Machine-learning estimates, not calculations

compound & functional & work of separation [J/m²] \\
\hline
film of rhombohedral Al4C3(0001) on rhombohedral Ba3As2O8(0001) & surrogate r²SCAN+rVV10 & 0.54 \\